Surrogate-model predictions

crystal  symmetry  system  theory  remark  (3+/2+) CTL above the VBM [eV]
baddeleyite-type HfO2  -  Ti–Cr defect pair (Ti_Hf–Cr_i)  surrogate HSE06  shallow levels aren't counted  2.08
4H-SiC  P63mc  O–Fe defect pair (O_C–Fe_i)  estimated HSE06  shallow levels aren't counted  0.38